Properties predicted by machine learning for materials that may not exist

We ran ML-r2SCAN with HSE06 band edges on Zr on P's site in K3Cu2P4HO14 (Cmm2) (remark: further charges may be stable) and found that its transition level above valence band (+1/0) is 1.0 eV.
When a neutral vacancy on the S sublattice (V$_\text{S}$) in Mn$_{3}$Sc$_{2}$S$_{6}$ (C2/m, monoclinic) (sulfur-rich environment) is calculated with ML-HSE06+D3, the defect formation energy is 3.8 eV.
We ran ML-r2SCAN+rVV10 with HSE06 band edges on a Pb(001) coating on ZnTiO$_{3}$(10−14) (ilmenite type) and found that its electron barrier is 0.9 eV.
When Sn$_{3}$Ag$_{2}$Ca$_{2}$ (Cmcm, orthorhombic) is calculated with ML-r2SCAN, the plasma frequency is 3.4 eV.
When amorphous Mg77Si23 oxynitride with 11% N is calculated with ML-r2SCAN (remark: a learned potential made the glass), the static dielectric constant is 9.
When the (010) surface of SrCdGeTe4 (Ama2) is calculated with ML-r2SCAN+rVV10, the ionization energy is 4.7 eV.
When Bi$_{4}$V$_{5}$Mn$_{3}$Pa$_{3}$O$_{28}$ (P4$_{2}$nm, tetragonal) is calculated with ML-r2SCAN+U, the hole mass is 10 m_e.
When ScHfNb$_{2}$C$_{3}$Bi (P4/nmm, tetragonal) is calculated with ML-r2SCAN, the shear modulus is 67 GPa.